Surrogate-model predictions

| Compound | Case | Method | Remark | ε(0/+2) − Ev [eV] |
|---|---|---|---|---|
| gallium arsenide (GaAs) | Cl_As–In_Ga complex | ML-predicted DFT-HSE06 | shallow levels aren't counted | 0.89 |